Estimates for ideal, clean interfaces

compound  theory  work of separation [J/m^2]
Fd-3m NdMg2 (111) deposited on P6_3/mmc Lu (0001)  surrogate r2SCAN+rVV10  2.25
Im-3m K (110) deposited on Pm-3m TmTl (110)  surrogate r2SCAN+rVV10  0.78
Cmce KO (110) deposited on Pna2_1 ZnSiN2 (100)  surrogate r2SCAN+rVV10  2.06
I-42d ZnSnAs2 (110) deposited on R-3m Ca2PI (10-14)  surrogate r2SCAN+rVV10  0.73